Within ML-r2SCAN+rVV10, amorphous Ge₀.₆₁B₀.₃₉O₁.₄₃N₀.₂₅ (remark: a learned potential made the glass) is found to have a density of 3.33 g/cm³.
Within ML-hybrid DFT (HSE06), an O vacancy in La₉Sc₃AlIn₃O₂₄ [P1̄] (remark: further charges may be stable) is found to have a transition level above valence band (+1/0) of 3.39 eV.
Cs₃KAu₆S₅ [P31m] was studied in ML-r2SCAN+rVV10, where its electron effective mass equals 0.67 electron masses.
Within ML-DFT (r2SCAN), the (114) surface of VCr3 [P4/mmm] is found to have a work function of 3.95 eV.
Al and Mg on each other's sites in La3Mg2Al7 [R-3m] (charge: 0) was studied in ML-DFT (r2SCAN), where its energy to exchange two nearby atoms equals 0.30 eV.
Pt2(CO3)2(CO4) [C2/c] was studied in ML-GW (G₀W₀@r2SCAN), where its estimated band gap equals 3.30 eV.
tetragonal Mg₂TiO₄ was studied in ML-r2SCAN and HSE06, where its electronic permittivity equals 3.56.
NiZnFe(SnO₄)₂(O₂) [P1̄] was studied in ML-hybrid DFT (HSE06), where its electronic permittivity equals 6.11.
Li₃Gd₃Te₂S₁₂ [Ia3̄d] was studied in ML-DFT (r2SCAN), where its bulk modulus equals 54 GPa.
As on Ge's site in K2GeF6 [P-3m1] was studied in ML-hybrid DFT (HSE06) (remark: further charges may be stable), where its transition level above valence band (0/-1) equals 6.01 eV.
Mn₂Pd₃O₈ [C2/m] was studied in ML-DFT (r2SCAN), where its hole mass equals 4.8 m_e.
Within an ML model of a dielectric-dependent hybrid + spin-orbit coupling, the KₓNa₁₋ₓNbO₃ (x = 0.5)/AgTaₓNb₁₋ₓO₃ (x = 0.25) interface, pseudomorphic on K₀.₅Ag₀.₅Ta₀.₇₅Sb₀.₂₅O₃(001) (remark: this method failed a lab check) is found to have a hole barrier from the first layer into the second of -0.59 eV.
Within ML-hybrid DFT (HSE06), KMo₂O₂Cl₇ [C2/c] is found to have an electronic permittivity of 2.96.
a film of Os(0001) on B-terminated aluminium diboride-type NbB₂(0001) was studied in ML-r2SCAN+rVV10 (remark: this method failed a lab check), where its work of separation equals 4.72 J/m².
a film of Cu₃Au(111) on antifluorite-type Na₂O(111) was studied in ML-r2SCAN+rVV10 (remark: this method failed a lab check), where its work of separation equals 0.58 J/m².
Within ML-RPBE, Fe₂Ni₂Al (011̄5) [R3̄m] is found to have an adsorption energy of COOH by RPBE of -0.84 eV.
Within ML-hybrid DFT (HSE06), InCu₁₉NiAu₂O₁₆ [P1̄] is found to have an estimated band gap of 1.74 eV.
Within ML-r2SCAN+rVV10 with HSE06 band edges, BiOBr monolayer/ZrTe₂ (remark: this method failed a lab check) is found to have an electron barrier of 0.13 eV.
Rb₃SrZn₂F₉ [P3̄m1] (temp. 300 K) was studied in ML-DFT (r2SCAN), where its isotopically pure lattice thermal conductivity equals 1.47 W/(m K).
A neutral Mo vacancy in LiVMoO6 [R-3m] (Mo-rich) was studied in ML-DFT (r2SCAN), where its formation energy equals 11.59 eV.
Ag2ScPb3Te6 [P212121] was studied in ML-r2SCAN+rVV10, where its plasma frequency equals 1.87 eV.
TbWO₄Br [P1̄] was studied in ML-DFT (r2SCAN), where its hole mass equals 1.12 m_e.
Within ML-r2SCAN with HSE06 band edges, In on Sn's site in Cu2CdSnSe3S [Cm] (in the growth that favours it most) (remark: further charges may be stable) is found to have a formation energy with Fermi level in mid gap of 0.50 eV.
Within ML-r2SCAN+rVV10, amorphous Ta75Hf25 oxide (remark: a learned potential made the glass) is found to have a Young's modulus of 102 GPa.
Within ML-DFT (r2SCAN), Y₂Rh₅C₂P [P4/mbm] is found to have a plasma frequency of 3.41 eV.
a NaF(100) (Fm3̄m)/AlP(100) (F4̄3m) junction was studied in ML-r2SCAN+rVV10 (remark: this method failed a lab check), where its work of separation equals 0.75 J/m².
the β-Al₀.₅In₀.₂₅Ga₁.₂₅O₃/β-AlInₓGa₁₋ₓO₃ (x = 0.5) interface, pseudomorphic on β-Al₀.₅In₀.₂₅Ga₁.₂₅O₃(2̄01) was studied in an ML model of a dielectric-dependent hybrid + spin-orbit coupling (remark: this method failed a lab check), where its hole barrier from the first layer into the second equals -0.06 eV.
In0.6875Ga0.3125As0.8125P0.1875/In0.1875Ga0.8125As0.625P0.375 on AlP0.6875Sb0.3125(001) was studied in ML-HSE06 + spin-orbit coupling (remark: this method failed a lab check), where its hole barrier from the first layer into the second equals 0.24 eV.
Within ML-DFT (r2SCAN), ZnTe(001) with a CoGa overlayer is found to have an interface energy of 0.92 J/m².
Within ML-DFT (r2SCAN), Tc at infinite dilution in body-centered cubic Mo is found to have a heat of solution from its element of 0.19 eV.
Within ML-DFT (r2SCAN), the Ge_Zr + Zr_Ge antisite pair in Sr₄Zr₃GeO₁₂ [I4mm] (charge: 0) is found to have an energy to exchange two nearby atoms of 0.07 eV.
Within ML-DFT (r2SCAN), 4H-SiC(0001̄) with a CuGa₂ overlayer is found to have an interface energy of 1.37 J/m².